Values estimated by a neural network for real and hypothetical materials (not calculations)

We ran ML-r2SCAN+rVV10 on trigonal H17C8BrO8 in P-3 and found that its effective mass of a hole (m*h) is 10.7 mₑ.
We ran ML-r2SCAN+rVV10 on Ir3Si(101) on Hf2N2S(0001), lattice match 2 (remark: this method failed a lab check) and found that its work of separation W_sep is 2.20 J/m2.
When the trigonal Rh2Y3(0001) surface in P-3m1 is calculated with ML-r2SCAN, the work function is 2.78 eV.
We ran ML-GW (G0W0 from r2SCAN) on K2Cr2O7 in C2/c and found that its predicted VBM–CBM gap is 5.67 eV.
We ran ML-r2SCAN with HSE06 band edges on the Np_Y defect in rhombohedral Y6MoO12 in R-3 (growth conditions most conducive to defect formation) (remark: further charges may be stable) and found that its E_form (EF at midgap) is -0.92 eV.
We ran ML-r2SCAN+rVV10 on hexagonal TiFe6Si6 in P6/mmm and found that its enthalpy of formation is -0.36 eV/atom.
When crystalline V3MoC4 deposited on a-ZrO2 is calculated with ML-r2SCAN (remark: a learned potential made the glass), the ideal work of separation with unrelaxed surfaces is 1.32 J/m2.
We ran an ML model of a dielectric-dependent hybrid with spin–orbit coupling on β-AlGa0.75In0.25O3/β-In0.5Al1.5O3 grown on β-In0.25Ga1.75O3(−201) (remark: this method failed a lab check) and found that its conduction band offset (β-Al1.5In0.5O3 relative to β-AlIn0.25Ga0.75O3) is 0.42 eV.
When the N_C defect in cubic Be2C in Fm-3m is calculated with ML-r2SCAN with HSE06 band edges (remark: further charges may be stable), the donor level (+/0) above Ev is 1.88 eV.
When monoclinic Y3VO7 in C2 is calculated with ML-r2SCAN, the enthalpy of formation is -3.51 eV/atom.
We ran ML-r2SCAN on amorphous Si78Ta17Sc5 oxide (remark: a learned potential made the glass) and found that its ΔE_form is -2.95 eV/atom.
When a film of Mg2Si(110) on HfGeO4(001) is calculated with ML-r2SCAN+rVV10 with HSE06 band edges, the valence band offset (Mg2Si relative to HfGeO4) is 4.80 eV.